Estimated by a model fitted to DFT

α-quartz SiO2 (P3221), nearest-neighbour pair of B on the Si sublattice and a single Si vacancy; surrogate HSE06 (remark: shallow levels aren't counted); -4/-5 thermodynamic level (from VBM) 6.28 eV
rutile SnO2 (P42/mnm), nearest-neighbor pair of a vacant O site and Zr on the Sn site; ML-predicted HSE06; binding energy (Fermi level at the valence band's top) -0.05 eV
ZnO (P63mc), Nb_int, q = +3, wurtzite; ML-predicted r2SCAN; migration barrier 1.16 eV
Sc2O3 (Ia-3), +1 state of interstitial Fe, bixbyite; surrogate HSE06; energy barrier for diffusion (excluding formation) 1.01 eV
In0.5Ga0.5As, with In and Ga in alternate (001) planes (the real alloy is mostly random), F at an interstitial site immediately neighbouring Mg at a site normally held by In; ML-estimated HSE06 (remark: shallow levels aren't counted); energy of the 0/-2 transition above the valence band top 0.51 eV
4H-SiC (P63mc), nearest-neighbor pair of platinum on the silicon site and gallium substituting for silicon; estimated HSE06; E_B (neutral) 0.66 eV
monoclinic zirconia (No. 14), La-on-Zr substitution complexed with the vanadium interstitial; surrogate HSE06; pairing energy for La_{Zr}[−1] + vanadium_{i}[+3] ⇌ (La_{Zr}–vanadium_{i})[+2] (> 0 is attractive) 0.86 eV
MgO (Fm-3m), nearest-neighbour configuration of Sr substituting for Mg and Li on the Mg sublattice; estimated HSE06; binding energy (positive if they attract) (Li_Mg(0) + Sr_Mg(0) → Li_Mg–Sr_Mg(0)) 0.62 eV
monoclinic HfO2 (P21/c), W_Hf-C_i complex; ML-estimated HSE06; pair binding energy at total charge +4 0.15 eV
InGaZnO4 (P2/m), La_Zn-Na_Zn complex, an ordered alloy; ML-estimated HSE06; binding energy with the Fermi level at the conduction band's bottom 0.43 eV
zinc-blende ZnTe, Ta on Zn's site next to a vacancy of Zn; estimated HSE06; association energy for Ta_Zn(+1) + v_Zn(-1) → Ta_Zn–v_Zn(0) 0.47 eV
β-Si3N4 (P63/m), P on N's site next to interstitial vanadium (V, which isn't a vacancy); surrogate HSE06; Eb for EF at the VBM (energy released on pairing) -0.53 eV
zinc-blende GaAs, O on the As sublattice directly beside the Al_Ga substitutional defect; ML-HSE06; binding energy (positive if they attract) (Al_Ga(0) + O_As(+1) → Al_Ga–O_As(+1)) 0.4 eV
rhombohedral YOF, interstitially diffusing Bi carrying total charge +3; ML-r2SCAN; long-range migration barrier 2.21 eV
C (Fd-3m), complex of a C vacancy and a Ni interstitial; ML-estimated HSE06; pair binding energy (v_C(-1) + Ni_i(0) → v_C–Ni_i(-1)) 6.17 eV
alpha-Al2O3 (R-3c), 1NN complex of S substituting for O with the Y-on-Al substitution; estimated HSE06; binding energy (positive if they attract) (between neutral defects) 0.15 eV